Compound	Symmetry	Case	Theory	Energy of formation [eV]
ScMn6Sn6	P6/mmm	neutral Sn vacancy, Sn-rich	ML-r²SCAN	1.46
Ga2BiNiO	P4/mmm	neutral O vacancy, O-rich	ML-r²SCAN	2.73
trigonal Y7ZrSi21Se3	P31m	neutral Si vacancy, Si-rich limit	ML-r²SCAN	0.33
orthorhombic BInO3	Pna21	neutral B vacancy, B-rich limit	ML-r²SCAN	9.83
PtAl2	Fm-3m	neutral Pt vacancy, Pt-rich	ML-r²SCAN	3.80
tetragonal La2O2Te	I4/mmm	neutral Te vacancy, Te-rich limit	ML-r²SCAN	4.47
NiTi(BO3)2	R-3	neutral B vacancy, B-rich	ML-r²SCAN	9.31
tetragonal Gd2W3O12 (gadolinium tungsten oxide)	P-421m	neutral O vacancy, O-rich limit	ML-r²SCAN	5.36
rhombohedral SrLa7CoAl7O24	R3	neutral O vacancy, O-rich limit	ML-r²SCAN	2.48
triclinic Th8GeSi7	P-1	neutral Ge vacancy, Ge-rich limit	ML-r²SCAN	2.59
tetragonal Ca6Fe25S27 (calcium iron sulfide)	P-4m2	neutral Ca vacancy, Ca-rich limit	ML-r²SCAN	3.32
tetragonal CsAuBr2Cl	I4/mmm	neutral Br vacancy, Br-rich limit	ML-r2SCAN+rVV10	1.42
monoclinic Li2CuSc2O5 (lithium copper scandium oxide)	C2/m	neutral O vacancy, O-rich limit	ML-r2SCAN+U	3.76
orthorhombic VNi3Pt2 intermetallic	Cmmm	neutral vanadium vacancy, V-rich limit	ML-r²SCAN	2.45
AlSbTe3	P21/m	neutral Te vacancy, Te-rich	ML-r2SCAN+rVV10	1.64
Tl2Se3	Cc	neutral Tl vacancy, Tl-rich	ML-r2SCAN+rVV10	1.27